Approximate values: calculated results with some random noise added.

If approximate PBE0 is used for Al on Hf's site next to Ti on Hf's site in HfO2 (Pca21) (remark: the host may rearrange around Al_Hf–Ti_Hf(+1)), the resulting (+/0) charge transition level above the VBM is 1.02 eV.
Going by approximate PBE0, the (0/-) charge transition level above the VBM for the aluminum–zirconium complex (Al(Hf)–Zr(Hf)) in monoclinic HfO2 should be about 0.5 eV.
Within the approximate HSE06 hybrid DFT approximation, the (-/2-) charge transition level above the VBM for Sc on Hf's site next to Ti on Hf's site in monoclinic HfO2 (P21/c) takes the value about 4.36 eV.
The approximate PBE0 data give the (+/0) charge transition level above the VBM for interstitial N next to interstitial N in wurtzite AlN (P63mc) as about 3.1 eV.
For the gallium–vacancy complex (Ga(Mg)–Vac(O)) in MgO (Fm-3m), the (3+/2+) charge transition level above the VBM at the approximate HSE06 hybrid DFT level of theory is about 2.02 eV.
